Values estimated by a neural network (not calculations)

1. YZrCo7 [R-3m, rhombohedral]: ML-r2SCAN bulk modulus K 149 GPa
2. RhSnCl5 [P212121, orthorhombic]: ML-r2SCAN+D4 bulk modulus K 11 GPa
3. La2IrZn [P21/m, monoclinic]: ML-r2SCAN bulk modulus K 61 GPa
4. Ba4Mn2As2Te3 [I4/mmm, tetragonal]: ML-r2SCAN+rVV10 bulk modulus K 39 GPa
5. CdMn4O8 [Cm, monoclinic]: ML-r2SCAN+U bulk modulus K 108 GPa
6. Ca2YbTe3 [P-3m1]: ML-r2SCAN+rVV10 bulk modulus K 43 GPa
7. calcium iodate [P3221, trigonal]: ML-r2SCAN+rVV10 bulk modulus K 34 GPa
8. MgHgBe2Te4 [Pc, monoclinic]: ML-r2SCAN+rVV10 bulk modulus K 50 GPa
9. Rb3NaHgAu3Br12 [P-1, triclinic]: ML-r2SCAN+rVV10 bulk modulus K 17 GPa
10. Ca3AgGa2 [P-3m1]: ML-r2SCAN bulk modulus K 41 GPa
11. ErPSe4 [I41/acd]: ML-r2SCAN bulk modulus K 38 GPa
12. MnAlTi5TaO16 [P2]: ML-r2SCAN+U bulk modulus K 221 GPa